monoclinic Ti3SiBr8 in P21/c | ML-HSE06 | predicted band-gap energy: 1.79 eV
amorphous SiO2/HfO2 with an oxide layer of 75% Sc and 25% Po | ML-r2SCAN (remark: a learned potential made the glass; this method failed a lab check; the HfO2 is largely crystalline) | threshold voltage shift ΔVth: -0.556 V
CuMn2CrO6 in P1 | ML-r2SCAN+U | predicted band-gap energy: 0.35 eV
K3Fe2GaO6 in P21, (102) surface | ML-r2SCAN | ionization potential: 3.40 eV
amorphous Se56Ti36La8 oxynitride with 12% N | ML-r2SCAN (remark: a learned potential made the glass) | predicted bandgap energy with band tails included: 2.32 eV
monoclinic Ca2HfRuP4 in P2/m | ML-r2SCAN | predicted band-gap energy: 0.00 eV
(10-11)-oriented rhombohedral W3Cr3Ge2 surface in R32 | ML-r2SCAN | adsorption energy E_ads of H at the r2SCAN level: -1.02 eV
monoclinic CsLiTeSe4 in Cm | ML-r2SCAN+rVV10 | conduction-band effective mass: 0.43 m_0
tetragonal ordered CoGa0.75Al0.25 in P4/mmm | ML-r2SCAN | compression modulus: 186 GPa
MgRh3Sb2 in C2/m, (11-3) surface | ML-r2SCAN | surface energy σ: 1.13 J/m^2
a-Ti0.49Te0.41Pb0.1O1.9 | ML-r2SCAN (remark: a learned potential made the glass) | static dielectric constant: 25.7
InGaAs (50% In)/GaAsP (50% P) (substrate: GaAs(001)) | ML-HSE06 + spin-orbit coupling (remark: this method failed a lab check) | conduction-band edge of GaAs0.5P0.5 above that of In0.5Ga0.5As: 0.62 eV
Al0.625Ga0.375As0.625Sb0.375/AlAs (substrate: InP(001)) | ML-HSE06 + spin-orbit coupling (remark: this method failed a lab check) | valence-band edge of Al0.625Ga0.375As0.625Sb0.375 above that of AlAs: 0.50 eV
P4S6 in P21/c, (100) surface | ML-r2SCAN+rVV10 | ionization potential: 6.21 eV
Ti2AlN on ZnO(0001) | ML-r2SCAN with HSE06 band edges (remark: this method failed a lab check) | φBn: -0.58 eV
(001)-oriented monoclinic CuV(PO4)2 surface in P21/m, from the bulk band edges | ML-HSE06 | ionization potential: 8.82 eV
monoclinic Li2MgNiF6 in P21/c | ML-HSE06 | predicted band-gap energy: 6.74 eV
rhombohedral PbErTe2 in R-3m | ML-r2SCAN+rVV10 | E_f: -1.04 eV/atom
tetragonal SrSbTe in I4/mmm | ML-r2SCAN+rVV10 | compression modulus: 40.2 GPa
orthorhombic Hg(OH)F in P212121 | ML-r2SCAN (remark: without LO-TO splitting) | highest optical phonon frequency at Γ: 2907 cm⁻¹
(100)-oriented monoclinic VSbO5 surface in P2/c, from the bulk band edges | ML-HSE06 | ionization potential: 9.64 eV
AgCdAlTe3 in C2221, (010) surface | ML-r2SCAN+rVV10 | surface energy σ: 0.37 J/m^2
cubic Ba4Sr2Ca2H6O13 in Pm-3m | ML-r2SCAN | effective mass (holes): 3.07 m_0
triclinic ordered Al0.5Ga0.5CdSbTe0.5Se0.5 in P-1, at 300 K | ML-r2SCAN+rVV10 | isotope-pure lattice thermal conductivity (LTC): 4.2 W/(m·K)
amorphous Zr52Co38B10 oxide | ML-r2SCAN+rVV10 (remark: a learned potential made the glass) | dens.: 5.26 g/cm³
amorphous Al20Te80 | ML-r2SCAN with HSE06's shift (remark: a learned potential made the glass; this method failed a lab check) | predicted Tauc band gap: 0.75 eV
Ni2P contact on Si(110), with segregated B | ML-r2SCAN | interfacial energy: 0.67 J/m^2
KPbP in P63mc, (10-10) surface | ML-r2SCAN+rVV10 | surface energy σ: 0.50 J/m^2
rhombohedral Ga3Co2SnRu6 in R-3m | ML-r2SCAN | E_f: -0.08 eV/atom
tetragonal Dy2CdS4 in P4 | ML-r2SCAN | E_f: -1.93 eV/atom
2L-NbNi2Te3 | ML-r2SCAN+rVV10 (remark: this method failed a lab check) | ideal work of separation: 0.357 J/m^2
tetragonal LaZnAs in P4/nmm | ML-r2SCAN+rVV10 | G: 34.4 GPa